Properties predicted by machine learning for possibly hypothetical materials.

- a-Hf₀.₇₉Si₀.₂₁O₀.₉₃₈N₀.₇₀₈: ML-r²SCAN with HSE06's shift (remark: a learned potential made the glass; this method failed a lab check) estimated Tauc gap 3.6 eV
- amorphous 61SiO₂-27BaO-12CaO (mol%): ML-r²SCAN with HSE06's shift (remark: a learned potential made the glass; this method failed a lab check) estimated Tauc gap 6.2 eV
- amorphous 61.3Al₂O₃-31.9HfO₂-6.7La₂O₃ (mol%): ML-r²SCAN with HSE06's shift (remark: a learned potential made the glass; this method failed a lab check) estimated Tauc gap 6.1 eV
- amorphous Te78Ta22 oxide: ML-r²SCAN with HSE06's shift (remark: a learned potential made the glass; this method failed a lab check) estimated Tauc gap 3.7 eV
- amorphous 63SnO₂-28ZnO-9WO₃ (mol%): ML-r²SCAN with HSE06's shift (remark: a learned potential made the glass; this method failed a lab check) estimated Tauc gap 2.8 eV
- a-Al₀.₇₇B₀.₂₃O₀.₆N₀.₆: ML-r²SCAN with HSE06's shift (remark: a learned potential made the glass; this method failed a lab check) estimated Tauc gap 4.6 eV
- a-Ga₂₅Ge₈Sb₆₇: ML-r²SCAN with HSE06's shift (remark: a learned potential made the glass; this method failed a lab check) estimated Tauc gap 0.4 eV
- a-In₁₆Hf₁₇Te₆₇: ML-r²SCAN with HSE06's shift (remark: a learned potential made the glass; this method failed a lab check) estimated Tauc gap 1.0 eV